Within ML-r2SCAN, the (1 0 1) surface of Ba₃Zn₂O₅ (space group P4/mmm) (from the bulk band edges) is found to have an ionisation energy of 3.47 eV.
The (2 1 1) surface of YAuF₆ (space group P422) (from the bulk band edges) was studied in ML-HSE06, where its ionisation energy equals 10.46 eV.